Compound, Space group, Method, Fermi-level density of states [per eV per atom]
La3Ni2Pd, P4/mmm, ML-r²SCAN, 0.74
Ti3Cu4Sn4, P-43m, ML-r²SCAN, 0.183